Machine-learning estimates, not calculations

Q: What does ML-estimated HSE06 give for a N–Au defect pair (N_i–Au_Si) in 4H-carborundum?
A: The binding energy (positive if they attract) (Fermi level at mid-gap) is 1.57 eV.

Q: What does ML-estimated HSE06 give for a Si–Si defect pair (SiO–SiHf) in baddeleyite-type hafnium(IV) oxide?
A: The binding energy (positive if they attract) (Fermi level at the host's own trapped hole's level) is 2.02 eV.